Crystal, Functional, Remark, Mean coordination of the cations
amorphous La₀.₄₈Ba₀.₃₈Zr₀.₁₄OxNy (N/(N+O) = 0.07), ML-r2SCAN+rVV10, a learned potential made the glass, 5.91
amorphous silicon aluminum calcium boron oxynitride (Si0.57Al0.18Ca0.15B0.1O1.08N0.42), ML-r2SCAN+rVV10, a learned potential made the glass, 4.24